Machine-learning estimates, not calculations

According to ML-r2SCAN+rVV10, TmMg(110) [Pm-3m] on top of AcH2(110) [Fm-3m] has an ideal work of separation (W_sep) of 1.56 J/m^2. At the ML-r2SCAN+rVV10 level, ZrMo2(100) [Fd-3m] on top of ScB12(100) [Fm-3m] shows an ideal work of separation (W_sep) of 5.85 J/m^2. According to ML-r2SCAN+rVV10, Cu3Au(110) [Pm-3m] on top of CuInSe2(101) [I-42d] (remark: this method failed a lab check: work of separation) has an ideal work of separation (W_sep) of 1.45 J/m^2. At the ML-r2SCAN+rVV10 level, RbDyS2(10-14) [R-3m] on top of KLuS2(10-14) [R-3m] shows an ideal work of separation (W_sep) of 1.15 J/m^2. According to ML-r2SCAN+rVV10, W(111) [Pm-3n] on top of Ac(111) [Fm-3m] has an ideal work of separation (W_sep) of 3.38 J/m^2. At the ML-r2SCAN+rVV10 level, Fm-3m Pt(111) on R-3m NaN3(11-20) (remark: this method failed a lab check: work of separation) shows an ideal work of separation (W_sep) of 0.76 J/m^2. At the ML-r2SCAN+rVV10 level, NbAu2(11-20) [P6/mmm] on top of CoAl(110) [Pm-3m] shows an ideal work of separation (W_sep) of 4.11 J/m^2. According to ML-r2SCAN+rVV10, Fm-3m KF(100) on P41212 SiO2(001) has an ideal work of separation (W_sep) of 0.74 J/m^2. According to ML-r2SCAN+rVV10, CaGa2As2(11-20) [R-3m] on top of LiZnP(110) [F-43m] has an ideal work of separation (W_sep) of 0.87 J/m^2. At the ML-r2SCAN+rVV10 level, R3m InSe(0001) on Pn-3m Cu2O(111) shows an ideal work of separation (W_sep) of 0.53 J/m^2. At the ML-r2SCAN+rVV10 level, W(110) [Im-3m] on top of PbTe(111) [Fm-3m] (remark: this method failed a lab check: work of separation) shows an ideal work of separation (W_sep) of 1.87 J/m^2. At the ML-r2SCAN+rVV10 level, Cu3Sn(100) [Pmmn] on top of TaNi2(001) [I4/mmm] shows an ideal work of separation (W_sep) of 3.37 J/m^2. At the ML-r2SCAN+rVV10 level, TbN(100) [Fm-3m] on top of BaCl2(100) [Pnma] shows an ideal work of separation (W_sep) of 0.46 J/m^2. At the ML-r2SCAN+rVV10 level, Ba(110) on BN(110) (zinc blende structure) (remark: this method failed its lab check) shows a separation work of 1.34 J/m^2. According to ML-r2SCAN+rVV10, SrAl4O7(100) [C2/c] on top of NaN3(01-12) [R-3m] has an ideal work of separation (W_sep) of 0.45 J/m^2. At the ML-r2SCAN+rVV10 level, C2/m CoGe(100) on Immm K2PtS2(011) (remark: this method failed a lab check: work of separation) shows an ideal work of separation (W_sep) of 0.57 J/m^2. At the ML-r2SCAN+rVV10 level, TaN(10-11) [P-62m] on top of NbIr3(110) [Pm-3m] shows an ideal work of separation (W_sep) of 4.17 J/m^2. According to ML-r2SCAN+rVV10, F-43m AlP(100) on R-3m CuFeO2(01-12) has an ideal work of separation (W_sep) of 1.01 J/m^2. According to ML-r2SCAN+rVV10, Ag2BaSnSe4(001) [I222] on top of Ca2Ta2O7(100) [Fd-3m] has an ideal work of separation (W_sep) of 1.01 J/m^2. According to ML-r2SCAN+rVV10, P4/nmm CuMnAs(001) on P-6m2 LiPd(10-11) has an ideal work of separation (W_sep) of 2.78 J/m^2. According to ML-r2SCAN+rVV10, R-3m Y2C(10-14) on C2/c SrSiO3(11-1) (remark: this method failed a lab check: work of separation) has an ideal work of separation (W_sep) of 0.95 J/m^2. At the ML-r2SCAN+rVV10 level, AuSn4(001) [Ccce] on top of Ti2AlN(0001) [P6_3/mmc] shows an ideal work of separation (W_sep) of 3.2 J/m^2. At the ML-r2SCAN+rVV10 level, YB4(100) [P4/mbm] on top of Be(0001) [P6_3/mmc] shows an ideal work of separation (W_sep) of 2.1 J/m^2. According to ML-r2SCAN+rVV10, P-62m Pt2Ge(10-11) on Pbcn V2C(111) has an ideal work of separation (W_sep) of 4.38 J/m^2.